Estimates for ideal, clean interfaces

Task: estimate the ML-predicted r²SCAN+rVV10 result for the BaNb4O6(001) [P4/mmm]/CuAu3(111) [Pm-3m] interface.
Answer: work of separation 1.37 J/m²